Estimates, from a fitted model

For each compound: ML-estimated formation enthalpy [eV per atom]; ML-estimated average volume per atom [Å³]; ML-estimated Debye temperature [K]; ML-estimated thermal conductivity κ [W/(m K)]
Cr3As is -0.25 12.9 430 6.4
Cs4NiBr6 is -1.65 39 115 0.469
Co23C6 is 0.08 9.8 410 15.7
Nd5P6Br3O21 is -3.11 14.3 393 2.06
Ni2VSi is -0.45 11.6 328 12.0
GdMo13 is 0.02 16.3 381 41.1
Sr2NdCu3O7 is -2.12 12.7 421 6.8
FePdO2 is -1.14 11.3 428 78
InTl is -0.03 27 86.4 51
CuI2 (copper diiodide) is -0.23 32 134 1.48
Nd3HoSb4 is -1.30 31 233 9.4
BrO3F is -0.20 15.1 203 1.92
PdBiO2 is -0.93 15.4 243 4.29
Sb3H is 0.09 26 180 4.23
GdIr is -0.70 20 206 19.5
Rb3Si is -0.01 53 105 0.97
Sr0.49Zn0.51Te is -1.17 30 193 0.98
FeCr2 is 0.06 11.8 543 11.6
Ca2SeN2 is -1.21 18.1 368 3.46
Ge3Fe2Al4O15 is -2.54 12.1 591 5.0
SmBiTeSeO is -1.65 25 187 1.00
LiIn5O8 is -1.93 12.5 408 7.6
Na2PbO3 (sodium metaplumbate) is -1.49 12.9 351 2.90
Mn2Ca2Be6Si5 is -0.31 13.8 612 5.8
MnH8SeO8 is -1.15 9.6 338 1.35
TeN2 is 0.69 18.9 214 7.3
Bi3Nb5 is -0.09 21 201 4.33
GeAg2O3 is -1.01 14.3 231 1.15
W3Ni2O is -0.40 12.7 371 11.5
Zr7Pt10 is -1.10 17.7 232 6.8
Si0.76Ru0.24O2 is -2.59 12.7 498 6.1
Ag2PdBr4 [P4/mmm] is -0.48 27 125 0.51